strontium manganese oxide Sr4MnO6 (space group R-3c, no. 167) by ML-r2SCAN+U => predicted minimum direct band gap 2.8 eV
G-phase Ti6Ni16Ge7 by ML-r²SCAN => heat capacity per unit mass at constant volume and 298 K 0.38 J/(g K)
Na10H10Pt3S2 (space group Immm) by ML-r²SCAN => ΔE_f with SOC -0.5 eV/atom
Cr3Al8 (space group C2/m) by ML-r²SCAN => stiffness coefficient c12 49 GPa